Estimates, from a fitted model

Columns: ML-estimated average volume per atom [Å³]; ML-estimated θ_D [K]
MoHfKBrO5, 18.53 240
Mg5Zr3F22, 13.89 470
NbPrSr2O6, 14.69 410
RuAgLi2, 14.60 290
Sn2SBr2, 28.9 160
ZnPr2HgS5, 22.7 250
Zn10Ni2Sr, 15.68 330
NaLa0.97Y0.03P2H4CO7, 11.44 380
Ca7In3N2, 24.5 320
TaH8N2OF5, 8.81 310
CdAlMnF7, 12.52 390
CaIn4, 26.7 170
Na6NdZrH5Cl4O2, 17.08 310
Na2MnS2O8 (P21/c, #14), 12.46 420
MgTeO4, 10.98 570
TmLa2H8BrO8, 10.97 340
OH6BrN2, 10.16 280
MgSn2TeO6, 14.13 380
LiSiIr, 14.06 320
Cd2YSrO5, 14.39 360
DyKSe2N2SO9, 15.37 280
Cd5HN2Si10, 18.41 330
V5La4Si4O22, 11.73 530
GaRb3P4O13, 15.37 360
InV3Ce5As4, 23.2 250
Cr0.5Fe0.5IrO3, 10.33 420
YNiB3O7, 8.83 760
CoC6ON2H4Cl2, 13.04 270
SbAs4HO12, 12.76 360
Nd5Ta2O12, 14.23 410
Na0.96Rh1.1Ti0.9O4, 11.03 460
B7Cl5, 16.23 360